monolayer Sb2Te3 on Ag(100) was studied in ML-r²SCAN+rVV10, where its unrelaxed W_sep equals 0.85 J/m2.
Within ML-r²SCAN+rVV10, monolayer MoTe2 on ZrN(100) is found to have an unrelaxed W_sep of 1.23 J/m2.
ML GeSe in contact with AuIn₂(111) was studied in ML-r²SCAN+rVV10, where its unrelaxed W_sep equals 0.65 J/m2.
ML PbI₂ in contact with Au(111) was studied in ML-r²SCAN+rVV10, where its unrelaxed W_sep equals 0.40 J/m2.
Within ML-r²SCAN+rVV10, ML WSi₂N₄ in contact with Hf(101̄0) is found to have an unrelaxed W_sep of 0.65 J/m2.
monolayer phosphorene on Sn(101) was studied in ML-r²SCAN+rVV10, where its unrelaxed W_sep equals 0.45 J/m2.
ML ZrNCl in contact with Rh(111) was studied in ML-r²SCAN+rVV10, where its unrelaxed W_sep equals 0.45 J/m2.
ML MoTe₂ in contact with Rh(111) was studied in ML-r²SCAN+rVV10, where its unrelaxed W_sep equals 1.68 J/m2.
ML PbI₂ in contact with Sb(0001) was studied in ML-r²SCAN+rVV10, where its unrelaxed W_sep equals 0.19 J/m2.
Within ML-r²SCAN+rVV10, ML arsenene in contact with Pb(111) is found to have an unrelaxed W_sep of 0.41 J/m2.
ML PtS₂ in contact with HfTe₂ was studied in ML-r²SCAN+rVV10, where its unrelaxed W_sep equals 0.24 J/m2.
ML BiOI in contact with Ag(100) was studied in ML-r²SCAN+rVV10, where its unrelaxed W_sep equals 0.50 J/m2.